Learned estimates of DFT results for materials that may not exist (not calculations).

- Cs₂RbPtO₂(113) surface (space group Pnnm, no. 58), from the bulk band edges: ML-r2SCAN E_vac − E_VBM 1.98 eV
- Ta3Ga (space group Pm-3n), (110) surface: ML-r2SCAN surface formation energy 2.35 J m-2
- copper metasilicate(310) surface (space group P4/m, no. 83), from the bulk band edges: ML-r2SCAN+U E_vac − E_VBM 6.98 eV
- amorphous In11Sn8Se81: ML-r2SCAN+rVV10 (remark: a learned potential made the glass) mass per unit volume 4.82 g/cm3
- Ti(0001) contact to single-layer PtS₂: ML-r2SCAN+rVV10 unrelaxed work of adhesion 5.71 J m-2
- La₃Y₆Sn₂Ru₃ (space group Pmm2, no. 25), Ru/Y site exchange, charge: 0: ML-r2SCAN formation energy of a pair of neighbouring anti-site defects 3.20 eV
- cadmium aluminate (space group Fd3̄m, no. 227), Li replacing Cd, in the growth that favours it most: ML-r2SCAN with HSE06 band edges (remark: further charges may be stable) midgap formation energy 0.21 eV
- Ca₂Fe₃B₅(130) surface (space group C2, no. 5): ML-r2SCAN work function Φ 3.47 eV
- MnPtI₄ (space group P4₂/mcm, no. 132): ML-HSE06 clamped-ion dielectric permittivity ε(∞) 5.55
- KCuSbCl₆ (space group I4/m, no. 87): ML-r2SCAN+rVV10 shear modulus 8.1 GPa
- CuZn₇Co₁₅ThS₃₂(112̄6) surface (space group R3m, no. 160): ML-r2SCAN surface formation energy 1.01 J m-2
- monolayer h-BN on TiS2: ML-r2SCAN+rVV10 unrelaxed work of adhesion 0.27 J m-2